Estimates for ideal, clean interfaces

Q: What does estimated r²SCAN+rVV10 give for CoPt (101) on a TiAlN2 (110) [rock salt (100)] substrate?
A: The ideal work of separation is 2.36 J/m2.

Q: What does estimated r²SCAN+rVV10 give for P-3m1 SiTe2(10-10) on Pm-3m SrTiO3(110) (remark: this method failed a lab check: work of separation)?
A: The ideal work of separation is 0.26 J/m2.

Task: estimate the estimated r²SCAN+rVV10 result for ZnGeO3 (0001) on a PbS (111) substrate.
Answer: ideal work of separation 0.58 J/m2

Task: estimate the estimated r²SCAN+rVV10 result for Pnma PtGe(001) on I4/mcm AgAuF4(100) (remark: this method failed a lab check: work of separation).
Answer: ideal work of separation 1.98 J/m2